{"formula": "MgAg on GaN(0001)", "xc": "ML-DFT-r2SCAN", "interface energy E_int [J/m²]": 1.14}
{"formula": "Os/O-terminated diamond (111)", "xc": "ML-DFT-r2SCAN", "interface energy E_int [J/m²]": -0.10}
{"formula": "WRh3/AlN (10-10)", "xc": "ML-DFT-r2SCAN", "interface energy E_int [J/m²]": 2.66}
{"formula": "Ti3AlC2/Si (110)", "xc": "ML-DFT-r2SCAN", "interface energy E_int [J/m²]": -0.94}
{"formula": "ScB12/Ge (111)", "xc": "ML-DFT-r2SCAN", "interface energy E_int [J/m²]": 1.44}
{"formula": "PtGe2/GaP (100)", "xc": "ML-DFT-r2SCAN", "interface energy E_int [J/m²]": 0.82}
{"formula": "OsO2/AlN (000-1)", "xc": "ML-DFT-r2SCAN", "interface energy E_int [J/m²]": -3.15}
{"formula": "MoB/4H-SiC (000-1)", "xc": "ML-DFT-r2SCAN", "interface energy E_int [J/m²]": 2.40}
{"formula": "HfSi/AlGaAs2 (110)", "xc": "ML-DFT-r2SCAN", "interface energy E_int [J/m²]": 1.02}
{"formula": "ZrB2/6H-SiC (0001)", "xc": "ML-DFT-r2SCAN", "interface energy E_int [J/m²]": 1.52}
{"formula": "Hf2Ga on CdTe(001)", "xc": "ML-DFT-r2SCAN", "interface energy E_int [J/m²]": 0.33}
{"formula": "GdSi2/6H-SiC (000-1)", "xc": "ML-DFT-r2SCAN", "interface energy E_int [J/m²]": 1.53}
{"formula": "YGe on diamond(111)", "xc": "ML-DFT-r2SCAN", "interface energy E_int [J/m²]": 2.97}
{"formula": "Nb3Sn/ZnO (0001)", "xc": "ML-DFT-r2SCAN", "interface energy E_int [J/m²]": -1.49}
{"formula": "OsO2/InGaP2 (001)", "xc": "ML-DFT-r2SCAN", "interface energy E_int [J/m²]": -1.59}
{"formula": "NbPtSi on AlSb(001)", "xc": "ML-DFT-r2SCAN", "interface energy E_int [J/m²]": 0.90}